Estimates, from a fitted model

# ML-estimated band gap [eV]; ML-estimated volume per atom [Å^3]; ML-estimated Debye temperature [K]; ML-estimated melting point [kelvin]
GeS0.3Se0.7: 1.30, 22.1, 230, 860
HgEr2O4: 3.43, 14.53, 280, 1900
TlScSO: 1.94, 18.70, 250, 1500
BAlSb2 (I-42d): 1.29, 22.8, 350, 1200
Rb2Ca6SiP3H9: 2.00, 17.86, 360, 1100
I2TeBr6: 1.69, 36.6, 110, 390
AgTiS2 (P-3m1, #164): 0.69, 18.06, 260, 1400
BaSr0.75Cd0.25SiSe4 (P21/m): 2.90, 28.6, 200, 1400